Estimates for ideal, clean interfaces

compound  functional  work of separation [J/m²]
P42/mnm TiO2(101) on R3m Sb2TeSe2(0001)  surrogate r2SCAN+rVV10  0.29
Pm-3m YMg(111) on P63/mmc V2AlC(0001)  surrogate r2SCAN+rVV10  2.71
rutile-type RuO2(110) covered by cubic TiIr3(100)  surrogate r2SCAN+rVV10  3.89
orthorhombic FeAl3Si2(100) covered by tetragonal YSi2(103)  surrogate r2SCAN+rVV10  1.73